## ScNb₄Ga₂Co₂Ni₈ in I4/mmm
ML-r2SCAN results
Drude plasma energy ħΩ_p: 2.8 eV

## Ru₃V₈In intermetallic in Cm
ML-r2SCAN results
Drude plasma energy ħΩ_p: 2.7 eV

## Hf₂Ga₃ intermetallic in Cmcm
ML-r2SCAN results
Drude plasma energy ħΩ_p: 3.7 eV

## Zn₄AgAl₄ intermetallic in I4/mmm
ML-r2SCAN results
Drude plasma energy ħΩ_p: 9.2 eV

## V2RhIr5 in Amm2
ML-r2SCAN results
Drude plasma energy ħΩ_p: 4.6 eV

## strontium indium bismuth nitride Sr₂InBiN in P4/mmm
ML-r2SCAN+rVV10 results
Drude plasma energy ħΩ_p: 3.6 eV

## Hf2Mg4Nb6Ga3 in C2/m
ML-r2SCAN results
Drude plasma energy ħΩ_p: 3.1 eV

## Zn₇Bi₈Mo₅Pd₆ intermetallic in P-3m1
ML-r2SCAN results
Drude plasma energy ħΩ_p: 2.7 eV